* ZrRhGe (I4/m): ML-r2SCAN resistivity times mean free path along best axis 14 ×10⁻¹⁶ Ω m²
* Al3Pd4La2 (Cmce, orthorhombic): ML-r2SCAN resistivity times mean free path along best axis 19 ×10⁻¹⁶ Ω m²
* AuNi2Cr (P4/mmm, tetragonal): ML-r2SCAN resistivity times mean free path along best axis 10 ×10⁻¹⁶ Ω m²
* RhPt2 (I41/amd): ML-r2SCAN resistivity times mean free path along best axis 5.2 ×10⁻¹⁶ Ω m²
* SrYFe3Ge2Ir4 (I4/mmm): ML-r2SCAN resistivity times mean free path along best axis 22 ×10⁻¹⁶ Ω m²
* Co2Fe3Ca (P6/mmm, hexagonal): ML-r2SCAN resistivity times mean free path along best axis 11 ×10⁻¹⁶ Ω m²
* Y6Fe2Ir8Rh3 (P-62m): ML-r²SCAN+rVV10 resistivity times mean free path along best axis 21 ×10⁻¹⁶ Ω m²
* AuPtLi2 (P4/mmm, tetragonal): ML-r2SCAN resistivity times mean free path along best axis 11 ×10⁻¹⁶ Ω m²
* InRu2La5 (I4/mcm, tetragonal): ML-r2SCAN resistivity times mean free path along best axis 23 ×10⁻¹⁶ Ω m²
* RhCo2Fe8 (C2/m, monoclinic): ML-r2SCAN resistivity times mean free path along best axis 11 ×10⁻¹⁶ Ω m²
* RhSe2B (Pmm2, orthorhombic): ML-r2SCAN resistivity times mean free path along best axis 17 ×10⁻¹⁶ Ω m²
* La3Hf5Bi8 (R-3m): ML-r2SCAN resistivity times mean free path along best axis 21 ×10⁻¹⁶ Ω m²